Estimated by a model fitted to DFT

orthorhombic Pd3B(110)/C15 MgCu2(100) junction; ML-predicted r2SCAN+rVV10; ideal work of separation (W_sep): 3.38 J/m2
cubic MgAu(111)/hexagonal MgB2(10-11) junction; ML-predicted r2SCAN+rVV10; ideal work of separation (W_sep): 1.76 J/m2
tetragonal Ti5Si4(100)/cubic CaTe(100) junction; ML-predicted r2SCAN+rVV10 (remark: this method failed a lab check: work of separation); ideal work of separation (W_sep): 1.09 J/m2
Mn5Si3-type Ti5Si3(10−10)/Cu(111) interface; ML-predicted r2SCAN+rVV10 (remark: this method has passed no lab check, and failed one on pairs that react); separation work: 3.39 J/m2
α2-Ti3Al(0001)/hexagonal Ti(10-10) junction; ML-predicted r2SCAN+rVV10; ideal work of separation (W_sep): 4.2 J/m2
hexagonal Ho(0001)/orthorhombic NbB(010) junction; ML-predicted r2SCAN+rVV10; ideal work of separation (W_sep): 3.72 J/m2
P63/mmc PtSn(10-10) on Fm-3m BaO(100); ML-predicted r2SCAN+rVV10 (remark: this method failed a lab check: work of separation); ideal work of separation (W_sep): 0.84 J/m2
tetragonal Sn(110)/cubic CoSi(111) junction; ML-predicted r2SCAN+rVV10; ideal work of separation (W_sep): 2.76 J/m2
MnP-type NiGe(011)/Ca(111) interface; ML-predicted r2SCAN+rVV10 (remark: this method has passed no lab check, and failed one on pairs that react); separation work: 2.41 J/m2
cubic AgCl(100)/orthorhombic AlInN2(100) [wurtzite (11-20)] junction; ML-predicted r2SCAN+rVV10; ideal work of separation (W_sep): 1.62 J/m2
hexagonal MgB2(0001)/scheelite-type SrZnF4(101) junction; ML-predicted r2SCAN+rVV10 (remark: this method failed a lab check: work of separation); ideal work of separation (W_sep): 1.75 J/m2
TiO2(112) [I41/amd]/rock-salt KF(100) junction; ML-predicted r2SCAN+rVV10; ideal work of separation (W_sep): 0.38 J/m2
rhombohedral Pt3Te4(0001)/hexagonal Ta2AlC(0001) junction; ML-predicted r2SCAN+rVV10; ideal work of separation (W_sep): 2.32 J/m2
P63/mcm Sc5Si3(10-10) on P213 PdGa(110); ML-predicted r2SCAN+rVV10; ideal work of separation (W_sep): 3.09 J/m2
cubic InAs(110)/orthorhombic CaTiO3(001) junction; ML-predicted r2SCAN+rVV10; ideal work of separation (W_sep): 0.55 J/m2
rhombohedral RbTmO2(10-14)/rhombohedral Y6WO12(11-20) junction; ML-predicted r2SCAN+rVV10; ideal work of separation (W_sep): 1.12 J/m2